Machine-learning estimates, not calculations

* Pbcn Mo2C(101) on Pm-3m NbO(110): surrogate r²SCAN+rVV10 interfacial work of separation 3.74 J/m2
* LiZn(110)/HfS2(0001) junction: surrogate r²SCAN+rVV10 (remark: this method failed a lab check: work of separation) interfacial work of separation 0.89 J/m2
* La(111) on B-ended YB2(0001) (aluminium diboride structure): surrogate r²SCAN+rVV10 (remark: this method has passed no lab check, and failed one on pairs that react) interfacial work of separation 4.71 J/m2
* CuAl(11-2)/Zr(0001) junction: surrogate r²SCAN+rVV10 interfacial work of separation 3.43 J/m2